Estimated by a model fitted to DFT

Formula, Space group, Case, Method, Result
monoclinic HfO2, P21/c, Ba on Hf's site next to interstitial N, ML-predicted HSE06, fixed-charge binding energy for Ba_Hf(-2) + N_i(+1) → Ba_Hf–N_i(-1) 1.45 eV
4H-SiC, -, Te on C's site next to interstitial Si, surrogate HSE06, "binding energy, neutral complex from neutral partners 1.6 eV"